Estimated by a model fitted to DFT

When platinum interstitial migration in MgO (charge state +2) is calculated with ML-estimated hybrid DFT (HSE06), the migration barrier is 1.25 eV.
We ran surrogate DFT (r2SCAN) on Cu migration by the interstitial mechanism in SiC (P63mc) (4H, charge -1) and found that its migration barrier is 1.4 eV.
When the Li_{Al}–Sb_{Al} complex in AlN is calculated with ML-hybrid DFT (HSE06) (remark: shallow levels aren't counted), the (1+/0) thermodynamic transition level above the valence band edge is 0.95 eV.
When La on In's site next to Sn on Ga's site in CuAu-I ordered InGaAs2 (P-4m2) (an ordered alloy) is calculated with ML-estimated hybrid DFT (HSE06), the binding energy of the complex (isolated defects minus complex) for Fermi energy at mid-gap is -0.03 eV.
When the Na_{W}–P_{Se} complex in 2H-WSe2 (P63/mmc) is calculated with ML-hybrid DFT (HSE06), the binding energy of the complex (isolated defects minus complex) for (Na_{W}-P_{Se})′′ from Na_{W}′ + P_{Se}′ is 0.16 eV.
We ran ML-hybrid DFT (HSE06) on O on N's site next to Ta on Si's site in β-Si3N4 (P63/m) and found that its binding energy of the complex (isolated defects minus complex) for (O_{N}-Ta_{Si})′′′′ from O_{N}′′′ + Ta_{Si}′ is 1.35 eV.
When the Ag_{Ge}–Ga_{Ge} complex in Ge is calculated with surrogate hybrid DFT (HSE06), the binding energy of the complex (isolated defects minus complex) for (Ag_{Ge}-Ga_{Ge})′′ from Ag_{Ge}′ + Ga_{Ge}′ is 0.09 eV.
We ran ML-predicted hybrid DFT (HSE06) on Mo migration by the interstitial mechanism in AlAs (F-43m) (zinc-blende, charge +1) and found that its migration barrier is 1.33 eV.
We ran ML-DFT (r2SCAN) on Ni migration by the vacancy mechanism in BAs (F-43m) (zinc-blende, on B's site, paired with a vacancy of B, charge 0) and found that its migration barrier is 3.47 eV.
We ran ML-predicted hybrid DFT (HSE06) on the Ga_{Mo}–Nb_{Mo} complex in 2H-MoS2 (P63/mmc) and found that its binding energy of the complex (isolated defects minus complex) for Fermi energy at the valence band edge is 0.16 eV.
When the Mo_{Ga}–Ti_{Ga} complex in GaAs is calculated with ML-hybrid DFT (HSE06) (remark: shallow levels aren't counted), the (1+/0) thermodynamic transition level above the valence band edge is 0.64 eV.
When the C_{i}–Li_{i} complex in α-Al2O3 (R-3c) is calculated with estimated hybrid DFT (HSE06), the binding energy of the complex (isolated defects minus complex) for (C_{i}-Li_{i})′ from C_{i}′′ + Li_{i}^• is 1.88 eV.
When the Y_{Hf}–N_{i} complex in m-HfO2 is calculated with surrogate hybrid DFT (HSE06), the binding energy of the complex (isolated defects minus complex) for neutral pair from neutral constituents is 2.6 eV.
We ran ML-hybrid DFT (HSE06) on the Hf_{Sn}–Sb_{Sn} complex in rutile SnO2 (P42/mnm) and found that its binding energy of the complex (isolated defects minus complex) for neutral pair from neutral constituents is 0.07 eV.
When titanium interstitial migration in orthorhombic Si2N2O (charge state +4) is calculated with ML-predicted hybrid DFT (HSE06), the migration barrier is 1.19 eV.
When Se on P's site next to interstitial Li in zinc-blende InP (F-43m) is calculated with estimated hybrid DFT (HSE06), the binding energy of the complex (isolated defects minus complex) for neutral pair from neutral constituents is -0.4 eV.